Learned estimates of DFT results for real and hypothetical materials (not calculations).

[ML-r2SCAN, quasi-harmonic to first order] Sr2LuRhO6 (strontium lutetium rhodium oxide) [P2_1/c]: mean linear thermal expansion at 300 K by r2SCAN = 8.0 10⁻⁶/K
[ML-r²SCAN] Hf3Pd4P3 (hafnium palladium phosphide) [Pnma]: shear modulus = 72 GPa
[ML-r²SCAN] nitrogen in copper at 450 K: free energy of segregation to grain boundaries = -0.66 eV
[ML-HSE] a-Ga–Ge–Sb–S (21 at.% Ga, 35 at.% Ge, 4 at.% Sb and 40 at.% S) (remark: a learned potential made the glass): predicted gap without tail states = 1.92 eV
[ML-r²SCAN] HoBeGe (holmium beryllium germanide) [P6_3/mmc], (10-10)-oriented surface: work function = 3.26 eV
[ML-r2SCAN+rVV10] P4/nmm LaSF(001) on I4/mmm In(101) (remark: this method failed a lab check): work of separation = 0.62 J/m²
[ML-r²SCAN] CaMn2Sn8Au7 intermetallic [Cmce]: energy of formation = -0.22 eV per atom
[ML-r2SCAN, quasi-harmonic to first order] Ni12AuSe3 (nickel gold selenide) [C2/m]: mean linear thermal expansion at 300 K by r2SCAN = 14.9 10⁻⁶/K
[ML-r2SCAN+rVV10] ZrPO3F (2L) (remark: this method failed a lab check): work of separation = 0.363 J/m²
[ML-r2SCAN+rVV10] amorphous Sn52Ti20Si15Zn13 oxide (remark: a learned potential made the glass): Young's modulus = 112 GPa
[ML-r2SCAN+rVV10 with HSE06 band edges] Pmn21 Cu3AsS4(110) on R-3m CsICl2(10-11): valence offset (film less substrate) = 1.33 eV
[ML-r2SCAN+rVV10] amorphous Si88Zr12 oxynitride with 40% N (remark: a learned potential made the glass): formation energy = -2.18 eV/atom
[ML-r2SCAN+rVV10] Rh(001) on a SrF2(110) substrate (remark: this method failed a lab check): work of separation = 0.64 J/m²
[ML-r2SCAN+rVV10] a-Al-Si-B-O-N (cation ratio Al:Si:B = 53:34:13, N/(N+O) = 0.33) (remark: a learned potential made the glass): formation energy = -2.35 eV/atom
[an ML model of the study of a defect (r2SCAN, against HSE06's band edges)] Ag2ZnIn2S5 (silver zinc indium sulfide) [Cm], point defect H_i (remark: further charges may be stable): defect's formation energy in mid-gap, under the growth that favours it = 0.98 eV
[ML-r2SCANh] Cd5SnO6 (cadmium tin oxide) [C2/m], point defect V_O^{0}, under oxygen-rich conditions: defect formation energy = 2.86 eV
[ML-r2SCAN+rVV10] hexagonal Ta3AlC2(0001)/hexagonal Ti(10-11) junction, fit 4 (remark: this method failed a lab check): work of separation = 5.06 J/m²
[ML-HSE] SiMoSe4 [P-6m2], point defect V_Se (remark: further charges may be stable): transition level above valence band (0/-1) = 0.88 eV
[ML-r2SCAN+rVV10] a-HfSiYOx (Hf:Si:Y = 59:26:15) (remark: a learned potential made the glass): Young's modulus = 119 GPa
[ML-HSE06 with spin–orbit coupling] interface of InxAl1−xP (x = 0.0625) with In0.125Ga0.875As0.6875P0.3125 on GaAs0.875P0.125(001) (remark: this method failed a lab check): electron barrier from the first layer into the second = 0.31 eV
[ML-r²SCAN] Mn3Co on amorphous SiO2 (remark: a learned potential made the glass): unrelaxed work of separation = 1.27 J/m²
[ML-r²SCAN] La3Tl3Bi4 intermetallic [I-43d], temperature: 300: mean lattice thermal conductivity with one isotope of each element at 300 K by the Boltzmann equation in r2SCAN = 0.97 W/(m K)
[ML-r²SCAN] Sc4Si4GeO [Cm], (110) surface: work function = 4.04 eV
[ML-r²SCAN] SmNi2B4Ru10O3 [Amm2]: plasma frequency = 2.84 eV